Estimates for ideal, clean interfaces

| Compound | Method | Remark | Work of separation [J/m^2] |
|---|---|---|---|
| P4/mmm TiAl(110) on a Fm-3m Ag(111) substrate | estimated r²SCAN+rVV10 | - | 2.39 |
| R-3m PdCoO2(01-15) on an I4/mcm Mo5Si3(110) substrate | estimated r²SCAN+rVV10 | - | 3.49 |
| Pnma IrSi(011) on Pm-3m ZrRu(100) | estimated r²SCAN+rVV10 | - | 4.15 |
| P6_3/mmc NiAs(10-10) on a F-43m CdSe(100) substrate | estimated r²SCAN+rVV10 | this method failed a lab check: work of separation | 0.48 |
| rock salt-structured TaN(001)–Pb(111) interface | estimated r²SCAN+rVV10 | this method has passed no lab check, and failed one on pairs that react | 1.17 |
| Fm-3m TaN(100) on a R-3m KLaS2(10-14) substrate | estimated r²SCAN+rVV10 | this method failed a lab check: work of separation | 0.78 |
| P4/nmm AgLaOS(102) on a Fm-3m MgO(100) substrate | estimated r²SCAN+rVV10 | - | 0.83 |
| BaWO4(101)–Cu(001) interface | estimated r²SCAN+rVV10 | this method failed a lab check: a work of adhesion's change between two substrates | 0.57 |
| Cmcm KCuO2(010) on Fm-3m LiF(100) | estimated r²SCAN+rVV10 | - | 0.2 |
| Fm-3m PtIn2(111) on a F-43m CuBr(110) substrate | estimated r²SCAN+rVV10 | this method failed a lab check: work of separation | 0.73 |
| I4/mcm TiSb2(110) on a Pnma InSbS3(001) substrate | estimated r²SCAN+rVV10 | this method failed a lab check: work of separation | 0.8 |
| P4/mmm TiAl(101) on a P4/mcc NbTe4(100) substrate | estimated r²SCAN+rVV10 | - | 1.31 |
| Pm-3m LaPd3(110) on Pbam Y4C5(010) | estimated r²SCAN+rVV10 | - | 2.87 |
| P-6m2 NbN(10-10) on a Cmcm Nb2B3(010) substrate | estimated r²SCAN+rVV10 | - | 3.65 |
| Cmcm Fe3Al2Si4(001) on a Fm-3m Ni(100) substrate | estimated r²SCAN+rVV10 | - | 4.7 |
| Fm-3m Th(100) on a Fm-3m Co2FeGa(100) substrate | estimated r²SCAN+rVV10 | - | 3.68 |
| I-4 ZnAl2Te4(100) on F-43m AlSb(100) | estimated r²SCAN+rVV10 | - | 1.12 |
| P-3m1 Ag2F(10-10) on a P4_2/mnm FeF2(101) substrate | estimated r²SCAN+rVV10 | this method failed a lab check: work of separation | 0.93 |
| Pbam PbZrO3(011) on an I4_1/amd YPO4(100) substrate | estimated r²SCAN+rVV10 | - | 0.88 |
| R-3m NaHoS2(0001) on Amm2 La4O4Se3(100) | estimated r²SCAN+rVV10 | - | 0.75 |
| Pa-3 PtAs2(100) on a Fm-3m NaBr(100) substrate | estimated r²SCAN+rVV10 | - | 0.31 |
| Pm-3m SrZrO3(110) on a Pm-3m BaZrO3(100) substrate | estimated r²SCAN+rVV10 | - | 1.23 |
| Pm-3m LaPb3(111) on Fd-3m Ge(111) | estimated r²SCAN+rVV10 | this method failed a lab check: work of separation | 1.64 |
| Fd-3m MgCu2(100) on a Pm-3m YZn(100) substrate | estimated r²SCAN+rVV10 | - | 2.86 |
| Pm-3m YbIn(100) on an I-43d Y2C3(100) substrate | estimated r²SCAN+rVV10 | - | 2.35 |
| Pm-3m SrTl(111) on an I4/m Nb4N5(001) substrate | estimated r²SCAN+rVV10 | - | 1.42 |
| F-43m CuBr(110) on a P4/nmm CaHI(001) substrate | estimated r²SCAN+rVV10 | - | 0.18 |
| polar orthorhombic hafnia-structured HfO2(100)–Zn(0001) interface | estimated r²SCAN+rVV10 | this method failed a lab check: a work of adhesion's change between two substrates | 0.56 |
| Fm-3m YSb(100) on P63/mmc Ti2InN(0001) | estimated r²SCAN+rVV10 | - | 2.49 |
| R-3m Pt2Te3(0001) on a C2/m NiPS3(001) substrate | estimated r²SCAN+rVV10 | this method failed a lab check: work of separation | 0.31 |
| P4/mbm Nb3Si2(111) on P63/mmc Ti2AlN(0001) | estimated r²SCAN+rVV10 | - | 4.24 |
| Li-terminated LiAlO2(101)–Ce(001) interface | estimated r²SCAN+rVV10 | this method failed a lab check: a work of adhesion's change between two substrates | 1.05 |